# Estimates from a network trained on simulations

Q: What does ML-r2SCAN+U+rVV10 give for PrTi2MnSeO10 in P-31m?
A: The mean electron mass is 5 electron masses.

Task: estimate the ML-r²SCAN result for lanthanum sulfobromide in Pbca.
Answer: mean electron mass 2.5 electron masses

Q: What does ML-r2SCAN, without spin-orbit coupling, over all directions give for CaPb3Se4 in Cmmm?
A: The mean electron mass is 0.16 electron masses.

Task: estimate the ML-r2SCAN+rVV10, without spin-orbit coupling, over all directions result for LiAl4Ag3Mo8S32 in P-1.
Answer: mean electron mass 5 electron masses